Surrogate-model predictions

Q: What does ML-predicted HSE06 give for a complex of Sr substituting for Si and the F interstitial at nearest-neighbour separation in α-quartz SiO2?
A: The reaction energy gain for Sr_Si(0) + F_i(0) → Sr_Si–F_i(0) is 2.3 eV.